Estimated by a model fitted to DFT

ML-predicted r2SCAN+rVV10 run on film of orthorhombic LaOS(110) on cubic Cu₂O(111) finished: interface separation energy = 1.21 J m⁻²
ML-predicted r2SCAN+rVV10 run on film of trigonal V₆C₅(0001) on hexagonal ThIr₅(101̄0) finished: interface separation energy = 4.78 J m⁻²
ML-predicted r2SCAN+rVV10 run on Li(110) coating on TaC(001) (remark: this method has passed no lab check, and failed one on pairs that react) finished: work of interfacial separation per unit area = 1.79 J m⁻²
ML-predicted r2SCAN+rVV10 run on P63/mmc PtSb(10-10) on Pm-3m ScAl3(110) finished: interface separation energy = 2.31 J m⁻²